ZnGa2O4 (Fd-3m), Zn migration by the interstitial mechanism, charge: 2, path: the easiest | ML-r²SCAN on a learned potential's paths | migration energy barrier 0.25 eV
Ti<sub>3</sub>VP<sub>4</sub> (Pm-3m), P diffusion via vacancies, path: the easiest | ML-r²SCAN on a learned potential's paths | migration energy barrier 2.13 eV